Estimates, from a fitted model

Columns: ML-estimated elastic modulus E [GPa]; ML-estimated volume per atom [Å³]; ML-estimated bulk modulus B [GPa]; ML-estimated room-temperature thermal conductivity [W/(cm K)]
Cu$_{5}$Mg$_{8}$: 83 17.47 65 0.73
Al4Ge4Si: 103 20.2 73 0.0458
Pr0.9Tb0.1: 39.7 34.3 30 0.078
Hf9Ti2V8N: 133 17.57 130 0.053
Ti$_{0.47}$V$_{0.53}$C: 484 9.71 260 0.308
Pr6Mo10O39: 71 15.30 60 0.0202
Sr$_{4}$AgB$_{3}$O$_{9}$: 90 13.49 80 0.0153
Mo$_{0.02}$W$_{0.98}$C$_{1.007}$: 661 10.35 400 1.17
Ta$_{0.54}$Fe$_{0.111}$V$_{0.259}$Al$_{0.09}$: 211 16.01 200 0.127
TmIS: 37.4 31.9 25 0.0206
HfHgO3: 155 12.98 160 0.0322
BSc$_{0.044}$Ta$_{0.48}$Ti$_{0.396}$V$_{0.08}$: 459 10.85 250 0.353
Mn$_{3}$Hf$_{7}$C$_{7}$N$_{3}$: 342 11.46 230 0.127
Y2C2S7: 43.4 22.0 35 0.0192
Ru13Au126: 86 16.65 160 0.367
Ni$_{12}$Fe$_{23}$Rh$_{65}$: 274 13.26 220 0.363